Surrogate-model predictions

ML-HSE06 run on monoclinic HfO2 in P21/c, interstitial N next to interstitial Ni finished: binding energy (positive if they attract) (Fermi level at mid-gap) = 0.97 eV